crystal	space group	functional	result
Ga₃GeN₉Si₂Sr₃	P1̄	ML-r2SCAN	electron–LO-phonon coupling constant αe 1.17
Ba₂Bi₂CuO₆	C2/m	ML-r2SCAN	ΔE to next CB (same spin) 1.14 eV
CaIn₅Rh₆	Cmmm	ML-r2SCAN	C44 83.2 GPa
CuLa₂Zn₃	Fmmm	ML-r2SCAN	interband imaginary permittivity ε″ at 2 eV 12.9
FeGa2Al	P63/mmc	ML-r2SCAN	imaginary part of the dielectric function at 633 nm 17.3
AlAs0.3125Sb0.6875/CdS on InAs(001)	-	ML-HSE06 + SOC	predicted bandgap of AlAs₀.₃₁₂₅Sb₀.₆₈₇₅ 1.44 eV
AgGa₃In₁₂	P4/mmm	ML-r2SCAN	Pugh's ductility index (B/G) 7.67
CoLaRuSr	P1̄	ML-r2SCAN	rms electron group velocity at EF 2.71 ×10⁵ m/s